Machine-learning estimates for possibly hypothetical materials (not simulated directly)

When PbSc2Hf3Zn4Bi4Te2 (space group P3m1) is calculated with ML-r2SCAN meta-GGA, the predicted energy gap is 0.00 eV.
When a dilute solid solution of antimony in body-centered tetragonal In is calculated with ML-r2SCAN meta-GGA, the heat of solution with respect to the pure elemental solute is 0.38 eV.